According to ML-r2SCAN, LaCo2SiC (space group Cmcm, No. 63) has an elastic constant (C13) of 96 GPa.

At the ML-r2SCAN level, Rh4NiV5 (space group P4/mmm, No. 123) shows an elastic constant (C13) of 175 GPa.

According to ML-r2SCAN, HfZr3O6 (space group Cmm2, No. 35) has an elastic constant (C13) of 134 GPa.

At the ML-r2SCAN level, ZnGaFe6Co2Pd6 (space group P4/mmm, No. 123) shows an elastic constant (C13) of 155 GPa.

At the ML-r2SCAN level, ZrCu4Tc2Ir3 (space group Imm2) shows an elastic constant (C13) of 177 GPa.

At the ML-r2SCAN level, Ra5Ge2N6 (space group C2/c, No. 15) shows an elastic constant (C13) of 43 GPa.

At the ML-r2SCAN level, Sc4Hf2O (space group I4/mmm, No. 139) shows an elastic constant (C13) of 62 GPa.

At the ML-r²SCAN+U level, ScFeGe2MoF14 (space group P-1, No. 2) shows an elastic constant (C13) of 15 GPa.

According to ML-r²SCAN+rVV10 and r²SCAN, Mg2TeSe (space group I-42d, No. 122) has an elastic constant (C13) of 37 GPa.

According to ML-r2SCAN, Sc6N2As3 (space group I4/mmm, No. 139) has an elastic constant (C13) of 49 GPa.

At the ML-r2SCAN level, BaLu2PdO5 (space group P4/mbm) shows an elastic constant (C13) of 93 GPa.

At the ML-r²SCAN+U level, MnCuO3 (space group P2_1/m, No. 11) shows an elastic constant (C13) of 83 GPa.

At the ML-r2SCAN level, Zr12Al3VIn3Ag7 (space group P4/mmm) shows an elastic constant (C13) of 96 GPa.

At the ML-r²SCAN+rVV10 level, Y6BiP2S3 (space group C2/m, No. 12) shows an elastic constant (C13) of 55 GPa.

At the ML-r2SCAN level, SrFe6Ru (space group P4/mmm, No. 123) shows an elastic constant (C13) of 70 GPa.

At the ML-r²SCAN+rVV10 level, Rb2As2S6 (space group Immm, No. 71) shows an elastic constant (C13) of 8 GPa.

At the ML-r2SCAN level, Ag2AsP2 (space group C2/m, No. 12) shows an elastic constant (C13) of 51 GPa.

According to ML-r2SCAN, Zr4TiZn (space group P4/mmm, No. 123) has an elastic constant (C13) of 86 GPa.

At the ML-r²SCAN+U level, Ba4Sc2Fe2O11 (space group Pmc2_1, No. 26) shows an elastic constant (C13) of 70 GPa.

According to ML-r²SCAN+rVV10, MgAg2TiSe3S (space group P1, No. 1) has an elastic constant (C13) of 41 GPa.

According to ML-r2SCAN, GdRh2B2C (space group I4/mmm, No. 139) has an elastic constant (C13) of 152 GPa.

At the ML-r2SCAN level, Ti3Al2V9Si4Ir2N4 (space group P4mm, No. 99) shows an elastic constant (C13) of 135 GPa.

At the ML-r²SCAN+rVV10 level, CaBe2S3 (space group Pm, No. 6) shows an elastic constant (C13) of 40 GPa.

At the ML-r2SCAN level, MgAu2ZnIr (space group P3m1) shows an elastic constant (C13) of 96 GPa.